Estimates, from a fitted model

compound | ML-estimated band gap [electron volts]
SbSeI0.96P0.04 (space group No. 62): 1.64
Co2.97In0.03O4 (space group Fd-3m): 1.53
CsDyCd0.06Zn0.94S3: 3.21
Fe1.4In0.6Se3: 0.54
SnZn2Te2Se2: 1.27
Hg3Se1.75Te0.25Cl2: 2.50
Ta2Mn2Fe2O9: 2.34
KLaMg2Se2O8: 4.93